ML-estimated phonon thermal conductivity of BiP₇Au₃ at 300 K: 2.7 W/(m K)
The ML-estimated lattice thermal conductivity of CeCo₀.₇Rh₀.₃Sb, for what it's worth, is 3.86 W/(m K).